# Properties predicted by machine learning for known or invented materials

formula; space group; system; theory; remark; result
Sr0.5Pb0.5SnO3/Ba0.5Sr0.5Zr0.75Sn0.25O3 on SrZrO3(001); -; -; an ML model of a dielectric-dependent hybrid + SOC; this method failed a lab check; band offset CBM(Ba0.5Sr0.5Zr0.75Sn0.25O3) − CBM(Sr0.5Pb0.5SnO3) 1.97 eV
Zr (zirconium); P63/mmc; cobalt dissolved at low concentration; ML-r²SCAN; -; dissolution energy from the elemental solute 1.00 eV
ScZr2CN2; P-3m1; -; ML-GGA-PBEsol; -; room-temperature resistivity 11.9 uOhm cm
HfTa2As2Se; P-6m2; -; ML-r²SCAN; -; plasma frequency 2.16 eV